amorphous Hf0.68Al0.18P0.14O0.792N0.792 | ML-r2SCAN+rVV10 (remark: a learned potential made the glass) | per-atom formation energy -2.5 eV atom⁻¹
Ca2S3Sr [No. 4] | ML-DFT-HSE06 | estimated band-gap energy 3.5 eV